Properties predicted by machine learning for known or invented materials

Crystal, Space group, System, Theory, Remark, Transition level ε(0/−) measured from the VBM [eV]
orthorhombic Li2ZnSiSe4, Pmn21, V_Se center, ML-DD-RSH-CAM, further charges may be stable, 3.33